Estimated by a model fitted to DFT

At the ML-estimated r2SCAN+rVV10 level, tetragonal Pt2Si(101) with an orthorhombic Ir2Si(001) overlayer shows a work of interfacial separation of 3.01 J m⁻².